| Compound | Symmetry | Theory | Optical permittivity ε_opt |
|---|---|---|---|
| Ca2TaVO6 | I4/mmm | ML-r²SCAN+U and HSE06 | 4.5 |
| MgTi(BO₃)₂ | R3̄ | ML-r²SCAN | 3.9 |
| K₂MgF₄ | Cmmm | ML-r²SCAN | 1.9 |
| Ba₂YNbO₆ | R3̄ | ML-r²SCAN | 4.4 |
| K₂Li₃FeO₄ | P2₁/m | ML-HSE06 | 3.0 |
| Rb3ReN3 | P21/c | ML-HSE06 | 3.8 |
| La₂W₂O₉ | P1̄ | ML-r²SCAN | 4.6 |
| Sn2(AsO4)Cl | P-1 | ML-r²SCAN | 4.3 |